Estimates, from a fitted model

Under ambient conditions, Li0.89Zn0.1Ge1.9Ga0.11N3 has an ML-estimated fundamental band gap of 3.9 electron volts.
Under ambient conditions, Ta0.5Cr0.5C0.994 has an ML-estimated bulk modulus K of 321 gigapascals.
Under ambient conditions, Ce2MnO3 has an ML-estimated enthalpy of formation ΔH_f of -2.9 eV/atom.
Under ambient conditions, YbNi2Si2 (I4/mmm, #139) has an ML-estimated lattice constant a of 0.4031 nm.